These calculated values have been blurred a little, so none is exact.

Going by approximate r2SCAN, the unrelaxed work of adhesion for the ZrO2–crystalline Mo3AlN4 interface, with 2 interfacial O atoms per nm² (remark: a learned potential made the glass) should be 4.2 J/m².
The approximate r²SCAN+rVV10 rigid work of separation for the ZrSe2 monolayer/Ti(11-20) interface (remark: the sheet didn't stay whole) is 3.32 J/m².
Based on approximate r2SCAN, the unrelaxed work of adhesion for the Al2O3–Mo3Ca interface (remark: a learned potential made the glass) is estimated at 2.05 J/m².
System: the ZrO2–crystalline Zr3ScN4 interface (remark: a learned potential made the glass); functional: approximate r2SCAN; unrelaxed work of adhesion: 2.29 J/m².
Question: For the HfO2–crystalline Hf3WC4 interface, with 4.5 interfacial O atoms per nm² (remark: a learned potential made the glass), what is the unrelaxed work of adhesion in approximate r2SCAN? Answer: 3.48 J/m².
What does approximate r2SCAN give for the unrelaxed work of adhesion of the Al2O3–Tl interface (remark: a learned potential made the glass)? 0.16 J/m².
Note on the WSe2 monolayer/HfSiS interface: rigid work of separation with approximate r²SCAN+rVV10 is about 0.1 J/m².
With approximate r2SCAN, the unrelaxed work of adhesion for the SiO2–V3Ni interface (remark: a learned potential made the glass) is 1.63 J/m².
The approximate r2SCAN result for the unrelaxed work of adhesion of the SiO2–Zn3Cu interface (remark: a learned potential made the glass) is 0.19 J/m².
